This document contains no calculations or measurements, only machine-learned estimates of what each named method would give. Some random noise has been added.

The predicted pairing energy (positive = bound) for neutral pair from neutral constituents for the B_i–Co_i complex in diamond cubic Si, using ML-estimated DFT-HSE06, is about 2.8 eV.
In the ML-estimated DFT-HSE06 description of the Mg2V complex in diamond-cubic Ge (Fd-3m) with interstitial Cr attached (remark: all defects neutral), the interstitial trapping energy is 1.4 eV.
Evaluating the trapping energy (energy released when the neutral cluster binds one more neutral interstitial) for the vacancy-dopant cluster Te3V in diamond cubic Si (Fd-3m, cubic) after capturing a single Li interstitial with ML-estimated DFT-HSE06 gives 1.06 eV.
Within the ML-estimated DFT-HSE06 approximation, the E_bind for neutral defects (positive means attraction) for a manganese interstitial defect paired with a ruthenium interstitial defect in Si takes the value 1.1 eV.
Using ML-estimated DFT-HSE06, we find that the E_b for neutral pair from neutral constituents (positive = bound) for the H_{Ge}-Mn_{Ge} complex in Ge is 0.8 eV.
[ML-estimated DFT-HSE06] The pair binding energy (energy released on pairing) for neutral pair from neutral constituents for the Se-N pair (Se(Si)–N(i)) in diamond cubic Si (Fd-3m, no. 227) is about 1.2 eV.
We report the ML-estimated DFT-HSE06 stepwise interstitial binding energy for a monovacancy with three In substituted in its first shell in elemental silicon (Si) with an extra Al atom between lattice sites attached (remark: all defects neutral) as 2.4 eV.
